According to ML-r²SCAN, SrNiSi (space group P213, No. 198) has an orientation-averaged linear expansion coefficient α(300 K) of 9.8 ×10⁻⁶ K⁻¹.

According to ML-r²SCAN, La3GeC27 (space group P3m1, No. 156) has an orientation-averaged linear expansion coefficient α(300 K) of 5.8 ×10⁻⁶ K⁻¹.

At the ML-r²SCAN level, LuYGaSbO7 (space group C2/c, No. 15) shows an orientation-averaged linear expansion coefficient α(300 K) of 6.7 ×10⁻⁶ K⁻¹.

According to ML-r2SCAN, quasi-harmonic to first order, Y3TiC4 (space group R-3m, No. 166) has a mean linear thermal expansion coefficient at 300 K from r2SCAN of 8.1 ×10⁻⁶ K⁻¹.

At the ML-r2SCAN, quasi-harmonic to first order level, ZnHgS2 (space group P-4m2, No. 115) shows a mean linear thermal expansion coefficient at 300 K from r2SCAN of 6.1 ×10⁻⁶ K⁻¹.

At the ML-r2SCAN, quasi-harmonic to first order level, PmPd4Hg (space group F-43m) shows a mean linear thermal expansion coefficient at 300 K from r2SCAN of 13.4 ×10⁻⁶ K⁻¹.

At the ML-r2SCAN, quasi-harmonic to first order level, dizirconium silicide (Zr2Si) (space group I4/mcm, No. 140) shows a mean linear thermal expansion coefficient at 300 K from r2SCAN of 7.0 ×10⁻⁶ K⁻¹.

At the ML-r2SCAN, quasi-harmonic to first order level, LaTi3P4 (space group R-3m) shows a mean linear thermal expansion coefficient at 300 K from r2SCAN of 9.9 ×10⁻⁶ K⁻¹.